formula	space group	functional	states at Fermi level [per eV per atom]
Ca5Cu6Sb4Pd3Pt2	P21/m	ML-r²SCAN	0.299
W2Cu	I4/mmm	ML-r²SCAN	0.409